Surrogate-model predictions

monoclinic HfO2, Zr occupying one Hf site directly beside Ni occupying one Hf site by estimated HSE06 (remark: shallow levels aren't counted) -> 0/-1 level below the conduction band minimum 4.15 eV
β-Ga2O3, complex of Ge substituting for Ga and interstitial Ga by surrogate HSE06 (remark: shallow levels aren't counted) -> charge transition level (+4/+2) below the conduction band minimum 1.07 eV
α-quartz SiO2, nearest-neighbour configuration of K at an interstitial site and Na at an interstitial site by ML-estimated HSE06 (remark: shallow levels aren't counted) -> CBM-referenced depth of ε(+2/0) 2.65 eV
cubic Y2O3 (space group Ia-3), nearest-neighbor pair of a F interstitial and P on the O site by ML-estimated HSE06 (remark: shallow levels aren't counted) -> CBM-referenced depth of ε(+1/0) 2.95 eV
2H-MoS2, nearest-neighbour configuration of a single Ti atom replacing Mo and the Be_Mo substitutional defect by ML-HSE06 (remark: shallow levels aren't counted) -> E_C − ε(0/-1) 1.41 eV
3C-SiC, Nb incorporated on the C sublattice paired with vanadium incorporated on the Si sublattice by surrogate HSE06 (remark: shallow levels aren't counted) -> transition level below conduction band (+2/+1) 1.49 eV
tetragonal SrTiO3, Cl_O-V_Ti complex by ML-predicted HSE06 (remark: shallow levels aren't counted) -> ε(0/-1) measured down from the conduction band edge 2.04 eV
wurtzite GaN, Hf on the Ga sublattice and the Sn-on-Ga substitution on neighbouring sites by ML-predicted HSE06 (remark: shallow levels aren't counted) -> +2/+1 level below the conduction band minimum 0.11 eV